Approximate values from a learned model for real and hypothetical materials (not simulated directly)

With ML-HSE06 with spin–orbit coupling, we obtain for Zn0.625Cd0.375Se/In0.3125Al0.6875P0.5625Sb0.4375 on Zn0.625Cd0.375Se(001) (remark: this method failed a lab check) a VBM of the first layer relative to the second layer of -1.0 eV.
With ML-HSE06 with spin–orbit coupling, we obtain for In0.25Ga0.75As/Al0.625Ga0.375As0.75Sb0.25 on GaSb(001) (remark: this method failed a lab check) a VBM of the first layer relative to the second layer of 0.1 eV.
Calculations on the junction between gallium antimonide and In0.4375Al0.5625As on In0.5Ga0.5As(001) with ML-HSE06 with spin–orbit coupling (remark: this method failed a lab check) yield a VBM of the first layer relative to the second layer of 1.2 eV.
Calculations on the junction between aluminum arsenide and Al0.1875Ga0.8125As0.875P0.125 on Si0.75Ge0.25(001) with ML-HSE06 with spin–orbit coupling (remark: this method failed a lab check) yield a VBM of the first layer relative to the second layer of -0.4 eV.